Surrogate-model predictions

ML-estimated HSE run on hafnon (HfSiO4), Ti–As complex (Ti_Si–As_Hf) finished: E_b (Fermi energy at the valence band edge, > 0 is attractive) = 0.24 eV
ML-estimated r²SCAN run on Cu2O [Pn-3m], N migration by the interstitial mechanism, cuprite, charge +1 finished: migration barrier = 1.12 eV
ML-estimated HSE run on rutile SnO2, Sn–Si complex (Sn_O–Si_Sn) (remark: shallow levels aren't counted) finished: E(4+/2+) - E_VBM = 1.59 eV
ML-predicted HSE run on beta-Ga2O3 [C2/m, #12], Ge–C complex (Ge_Ga–C_O) finished: E_b ((C_O–Ge_Ga)^5+ formed from C_O^4+ + Ge_Ga^1+, > 0 is attractive) = -1.06 eV
ML-estimated HSE run on monoclinic HfO2 [P21/c], Sr on Hf's site next to interstitial vanadium (V, which isn't a vacancy) finished: E_b ((Sr_Hf–vanadium_i)^1- formed from Sr_Hf^2- + vanadium_i^1+, > 0 is attractive) = 0.9 eV
estimated HSE run on α-Al2O3, Y–Hf complex (Y_Al–Hf_Al) finished: E_b (Fermi energy at the valence band edge, > 0 is attractive) = -0.1 eV
ML-HSE run on cubic InP [F-43m, #216], N–Ga complex (N_P–Ga_P) finished: E_b ((Ga_P–N_P)^4+ formed from Ga_P^4+ + N_P^0, > 0 is attractive) = 0.36 eV
ML-HSE run on InGaZnO4 [P2/m], Mg on In's site next to Y on Zn's site, an ordered alloy finished: E_b ((Mg_In–Y_Zn)^0 formed from Mg_In^1- + Y_Zn^1+, > 0 is attractive) = 0.41 eV
ML-predicted HSE run on alpha-quartz SiO2 [P3221, #154], K–F complex (K_i–F_O) (remark: shallow levels aren't counted) finished: E(2+/0) - E_VBM = 3.86 eV
surrogate r²SCAN run on rock salt TiN, N-vacancy-assisted migration of N-site Si finished: migration barrier = 4.03 eV
ML-predicted HSE run on HfZrO4 [Pc], Al on Hf's site next to Sb on Hf's site, an ordered alloy finished: E_b ((Al_Hf–Sb_Hf)^2- formed from Al_Hf^1- + Sb_Hf^1-, > 0 is attractive) = 0.17 eV
ML-r²SCAN run on rhombohedral AlLaO3, Pd_i diffusion, charge state +2 finished: migration barrier = 2.33 eV